Learned estimates of DFT results for materials that may not exist.

tetragonal Ag2ZnGeTe4 (I-4)
functional: ML-r2SCAN+rVV10
r2SCAN-BTE orientationally averaged lattice thermal conductivity at 300 K in the isotopically pure limit: 1.24 W/m·K

cubic InTa63N64 (Fm-3m)
functional: ML-r2SCAN
ΔEf: -0.98 eV/atom

Pm-3m CsBr(110) on F-43m BN(110)
functional: ML-r2SCAN+rVV10
remark: this method failed a lab check
work per unit area to separate the interface into two free surfaces: 0.29 J m-2

chalcopyrite CdSiSb2, point defect Sn(Cd)
functional: ML-HSE06
remark: further charges may be stable
charge-state transition level (−1/0) referenced to the VBM: 1.03 eV

crystalline Cu3W/ZrO2 gate stack, interfacial oxygen 4.5 nm⁻²
functional: ML-r2SCAN
remark: a learned potential made the glass
unrelaxed work of separation: 2.85 J m-2

film of Au(111) on MgSiN2(100)
functional: ML-r2SCAN+rVV10 with HSE06 band edges
n-type SBH: 3.67 eV

Pt2IrO6 (P42/mnm)
functional: ML-r2SCAN, quasi-harmonic to first order
αV/3 at 300 K (r2SCAN): 3.4 ppm/K

(11-20)-oriented rhombohedral Au3NbSeO3 surface (R3m), from the bulk band edges
functional: ML-r2SCAN
ionization potential (IP): 5.17 eV

orthorhombic NMoCl9 (Ima2)
functional: ML-r2SCAN+rVV10
bulk elastic modulus: 10.3 GPa

monolayer arsenene on ZrTe2
functional: ML-r2SCAN+rVV10 with HSE06 band edges
remark: this method failed a lab check
n-type SBH: 1.35 eV

trigonal CaZn7O8 (P3m1), point defect Ce(Zn), in the growth that favours it most
functional: ML-r2SCAN with HSE06 band edges
remark: further charges may be stable
formation energy with the Fermi level at midgap: -0.44 eV

Be2DyTaO6 (P21/c), (010) surface
functional: ML-r2SCAN
surface energy γ: 1.24 J m-2

monoclinic SrNdInO4 (P2_1/c)
functional: ML-r2SCAN
hole effective mass mh*: 1.81 mₑ

(150)-oriented orthorhombic BaZn7Cr7O30 surface (Cmcm)
functional: ML-r2SCAN+U
surface energy γ: 0.47 J m-2

TiAlFe38Ge26 (Cmcm)
functional: ML-r2SCAN
bulk elastic modulus: 134 GPa

amorphous ZrO0.78N0.81
functional: ML-r2SCAN with HSE06's shift
remark: a learned potential made the glass; this method failed a lab check
estimated optical band gap Eg from the Tauc plot: 2.93 eV

TaW17MoS35 (Cm), (001) surface
functional: ML-r2SCAN+rVV10
surface energy γ: 0.23 J m-2

cubic La12Fe6Zn (Im-3)
functional: ML-r2SCAN
unscreened plasma frequency: 1.87 eV

(100)-oriented monoclinic RbScP2S7 surface (C2)
functional: ML-r2SCAN
surface energy γ: 0.17 J m-2

tetragonal ThFe2C2 (I4/mmm)
functional: ML-r2SCAN
unscreened plasma frequency: 3.38 eV

MgZn7(O2)8 (R-3)
functional: ML-r2SCAN
shear modulus of elasticity: 68 GPa

AuV on amorphous Al2O3
functional: ML-r2SCAN
remark: a learned potential made the glass; this method failed a lab check
gate electrode EWF: 4.42 eV

amorphous In43Te43Se14
functional: ML-r2SCAN
remark: a learned potential made the glass
static relative permittivity: 19.6

amorphous Ge43Te24Sb20S13
functional: ML-r2SCAN+rVV10
remark: a learned potential made the glass
density: 5.25 g cm⁻³

CsNiPS4 (I4/mcm)
functional: ML-r2SCAN
electronic dielectric constant: 3.93

(0001)-oriented trigonal Ca4Al10InCu7 surface (P-31m)
functional: ML-r2SCAN
work function φ: 3.52 eV

monoclinic Ba3Hf2VO9 (C2/m)
functional: ML-r2SCAN+U
hole effective mass mh*: 5.8 mₑ

Sr3LaPd2 (C2/m)
functional: ML-r2SCAN+rVV10
estimated energy gap: 0.00 eV

BaCoP2O7 (P-1)
functional: ML-r2SCAN+U and HSE06
electronic dielectric constant: 2.79

orthorhombic Ba4Sc3Cu2C3F10 (Pbcm)
functional: ML-r2SCAN
estimated energy gap: 0.00 eV

cubic Ti4Cd2O (Fd-3m), neutral point defect V(O), O-rich
functional: ML-r2SCAN
formation energy: 6.20 eV

GaAs1−xSbx (x = 0.4375)/AlAs1−xPx (x = 0.125) heterojunction, coherently strained to (110)-oriented GaP0.9375Sb0.0625
functional: ML-HSE06 + spin-orbit coupling
remark: this method failed a lab check
VBM of GaAs0.5625Sb0.4375 relative to AlAs0.875P0.125: 1.33 eV